- cubic Mn3InO6 (Ia-3): ML-r²SCAN E_f -2.01 eV atom⁻¹
- rhombohedral YPaTe4 (R-3m): ML-r²SCAN E_f -1.18 eV atom⁻¹
- orthorhombic CdZnAsBr (Pna2_1): ML-r²SCAN E_f -0.51 eV atom⁻¹
- tetragonal CsHf2Sb2N (P4/mmm): ML-r²SCAN E_f -0.97 eV atom⁻¹